Predictions of a model fitted to DFT (not calculations):

ML-r²SCAN run on CuTi4Te8 (Pbcn) finished: plasma frequency ωp = 1.82 eV
ML-r²SCAN run on Zn5N4 (#166) finished: plasma frequency ωp = 2.58 eV
ML-r²SCAN run on Mg2CuAg7IrRu (#111) finished: plasma frequency ωp = 4.40 eV
ML-r²SCAN run on Nb3Cu2Ag6Pd21 (C2/m) finished: plasma frequency ωp = 2.98 eV